formula	space group	functional	remark	result
Al dissolved in Mo at 550 K	-	ML-DFT (r2SCAN)	-	free energy change per solute atom on segregation from the bulk to grain boundaries -0.2 eV
amorphous SiO2/HfO2 with an oxide layer of 75% Eu and 25% Nb	-	ML-DFT (r2SCAN)	a learned potential made the glass; this method failed a lab check; the HfO2 is largely crystalline	ΔVth -0.31 V
RhPb2 contact to Si(001), with segregated Sb	-	ML-DFT (r2SCAN)	-	interface energy E_int 0.3 J/m²
Rb3NpCr2In2I12	P-4	ML-r2SCAN+rVV10	-	effective mass of holes 3 m0